At the ML-r2SCAN level, a cubic NbNi4Pt(100) slab (F-43m, no. 216) shows a tensile surface stress averaged over directions of 2.10 N/m. At the ML-r2SCAN level, monoclinic Hf2AuCu2 (C2/c, no. 15) shows a cohesive energy with spin-orbit coupling of 4.98 eV/atom.